- orthorhombic Sr5Zn2Al (Pbam): ML-DFT (r2SCAN) intraband plasma frequency 1.93 eV
- Ca3MgPt4 (P4/mmm): ML-DFT (r2SCAN) intraband plasma frequency 5.12 eV
- HfFeCo5IrPt6 (F-43m): ML-DFT (r2SCAN) intraband plasma frequency 3.99 eV
- tetragonal Nb3ZnMo4 (P4/mmm): ML-DFT (r2SCAN) intraband plasma frequency 5.44 eV